Machine-learning estimates, not calculations

Q: What does estimated DFT-HSE06 give for Ge on Hf's site next to Mo on Si's site in HfSiO4 [I41/amd]?
A: The binding energy (positive if they attract) (Ge_Hf(0) + Mo_Si(+2) → Ge_Hf–Mo_Si(+2)) is 0.37 eV.

Q: What does surrogate DFT-HSE06 give for a potassium interstitial complexed with titanium at the hafnium position in m-hafnium dioxide?
A: The binding energy (positive if they attract) (Ti_Hf(+1) + K_i(+1) → Ti_Hf–K_i(+2)) is 0.36 eV.

Q: What does surrogate DFT-r2SCAN give for Hf_i diffusion in 4H-carborundum (+2 charge state)?
A: The migration barrier is 2.22 eV.

Q: What does surrogate DFT-HSE06 give for lanthanum at the titanium position complexed with indium at the titanium position in rutile titanium(IV) oxide [P4_2/mnm, no. 136]?
A: The binding energy (positive if they attract) (Fermi level at mid-gap) is -0.08 eV.

Q: What does estimated DFT-HSE06 give for gallium at the hafnium position complexed with silver at the hafnium position in hafnium zirconate [Pc, no. 7] (an ordered alloy) (remark: shallow levels aren't counted)?
A: The transition level above valence band (-3/-4) is 2.03 eV.

Q: What does ML-predicted DFT-HSE06 give for Zr migration by the interstitial mechanism in GaN [P63mc] (wurtzite, charge +4)?
A: The migration barrier is 1.74 eV.

Q: What does estimated DFT-HSE06 give for zinc at the gallium position complexed with chlorine at the arsenic position in ZB gallium monoarsenide?
A: The binding energy (positive if they attract) (Fermi level at mid-gap) is 1.01 eV.

Q: What does ML-estimated DFT-HSE06 give for a substitutional rhenium impurity complexed with a substitutional manganese impurity in diamond cubic elemental silicon?
A: The binding energy (positive if they attract) (Fermi level at mid-gap) is 1.31 eV.

Q: What does ML-estimated DFT-HSE06 give for a potassium interstitial complexed with calcium at the aluminum position in wurtzite aluminium nitride (remark: shallow levels aren't counted)?
A: The transition level above valence band (+2/+1) is 0.09 eV.

Q: What does ML-estimated DFT-HSE06 give for K on B's site next to a vacancy of N in BN [F-43m] (remark: shallow levels aren't counted)?
A: The transition level above valence band (+1/0) is 1.82 eV.

Q: What does ML-DFT-r2SCAN give for Ni_i diffusion in diamond-cubic germanium (+1 charge state)?
A: The migration barrier is 0.14 eV.

Task: estimate the ML-estimated DFT-HSE06 result for chlorine at the arsenic position complexed with carbon at the boron position in cubic boron monoarsenide.
Answer: binding energy (positive if they attract) (C_B(0) + Cl_As(0) → C_B–Cl_As(0)) 1.59 eV

Q: What does ML-estimated DFT-HSE06 give for gallium at the oxygen position complexed with carbon at the aluminum position in α-aluminium oxide [R-3c, no. 167] (remark: shallow levels aren't counted)?
A: The transition level below conduction band (-2/-3) is 1.61 eV.

Q: What does ML-DFT-HSE06 give for a nitrogen interstitial complexed with chlorine at the oxygen position in quartz-type germanium oxide (remark: shallow levels aren't counted)?
A: The transition level above valence band (+2/+1) is 1.64 eV.

Task: estimate the ML-estimated DFT-HSE06 result for a fluorine interstitial complexed with a chromium interstitial in diamond (carbon) (remark: shallow levels aren't counted).
Answer: transition level above valence band (0/-1) 4.94 eV

Q: What does ML-DFT-HSE06 give for tungsten at the lanthanum position complexed with potassium at the lanthanum position in hexagonal lanthanum(III) oxide?
A: The binding energy (positive if they attract) (K_La(-2) + W_La(+1) → K_La–W_La(-1)) is 0.52 eV.

Task: estimate the ML-predicted DFT-HSE06 result for a native zinc interstitial complexed with rhenium at the zinc position in wurtzite zinc monoxide [P6_3mc, no. 186] (remark: shallow levels aren't counted).
Answer: transition level above valence band (+3/+2) 1.86 eV

Q: What does ML-DFT-HSE06 give for P on Zr's site next to interstitial C in ZrSiO4 [I41/amd] (remark: shallow levels aren't counted)?
A: The transition level above valence band (+1/0) is 4.06 eV.

Task: estimate the ML-estimated DFT-HSE06 result for Hf migration by the interstitial mechanism in CdTe [F-43m] (zinc-blende, charge 0).
Answer: migration barrier 1.16 eV

Q: What does surrogate DFT-HSE06 give for a nitrogen interstitial complexed with a manganese interstitial in rhombohedral lanthanum aluminum oxide (remark: shallow levels aren't counted)?
A: The transition level above valence band (+3/+2) is 1.69 eV.

Task: estimate the ML-DFT-HSE06 result for a potassium interstitial complexed with barium at the zirconium position in monoclinic zirconium oxide [P2_1/c, no. 14].
Answer: binding energy (positive if they attract) (Fermi level at the conduction band's bottom) 0.54 eV

Q: What does surrogate DFT-r2SCAN give for As_i diffusion in rhombohedral lithium metatantalate (+1 charge state)?
A: The migration barrier is 0.96 eV.

Q: What does ML-estimated DFT-HSE06 give for Ga on O's site next to Sn on In's site in InGaZnO4 [P2/m] (an ordered alloy) (remark: shallow levels aren't counted)?
A: The transition level above valence band (+6/+4) is 0.58 eV.

Task: estimate the estimated DFT-HSE06 result for silicon at the tin position complexed with silver at the tin position in tetragonal rutile tin(IV) oxide (remark: shallow levels aren't counted).
Answer: transition level above valence band (-1/-2) 1.6 eV